Estimated by a model fitted to DFT

Task: estimate the estimated hybrid DFT (HSE06) result for the (Se_{O}–V_{O}) defect complex in monoclinic hafnia in P2_1/c, #14 (remark: shallow levels aren't counted).
Answer: transition level above valence band (+2/+1) 4.07 eV

Q: What does surrogate hybrid DFT (HSE06) give for Cd on Ga's site next to Si on N's site in wurtzite GaN in P63mc?
A: The binding energy (positive if they attract) (Cd_Ga(+1) + Si_N(+3) → Cd_Ga–Si_N(+4)) is 4.73 eV.

Q: What does surrogate hybrid DFT (HSE06) give for the (Ba_{Zr}–Ta_{Zr}) defect complex in monoclinic zirconium dioxide?
A: The binding energy (positive if they attract) (Ba_Zr(-2) + Ta_Zr(+1) → Ba_Zr–Ta_Zr(-1)) is 0.54 eV.

Q: What does surrogate hybrid DFT (HSE06) give for Sn on C's site next to interstitial Li in 4H-SiC in P63mc (remark: shallow levels aren't counted)?
A: The transition level above valence band (+2/+1) is 0.28 eV.

Task: estimate the estimated hybrid DFT (HSE06) result for the (In_{Al}–Na_{Al}) defect complex in α-aluminum oxide in R-3c, #167.
Answer: binding energy (positive if they attract) (In_Al(0) + Na_Al(0) → In_Al–Na_Al(0)) 0.29 eV

Task: estimate the ML-estimated hybrid DFT (HSE06) result for the (Li_{Al}–Cr_{i}) defect complex in 2H-aluminum nitride.
Answer: binding energy (positive if they attract) (Li_Al(0) + Cr_i(+2) → Li_Al–Cr_i(+2)) 2.92 eV

Q: What does surrogate hybrid DFT (HSE06) give for Br on O's site next to N on O's site in beta-Ga2O3 in C2/m?
A: The binding energy (positive if they attract) (Br_O(+1) + N_O(+3) → Br_O–N_O(+4)) is -1.36 eV.

Task: estimate the ML-estimated hybrid DFT (HSE06) result for the (Ga_{O}–P_{Si}) defect complex in α-quartz silica.
Answer: binding energy (positive if they attract) (Ga_O(-1) + P_Si(+1) → Ga_O–P_Si(0)) 2.78 eV